fwiw the ML-estimated Debye characteristic temperature of Ba2Fe3As2O2 (I4/mmm) is 271 kelvins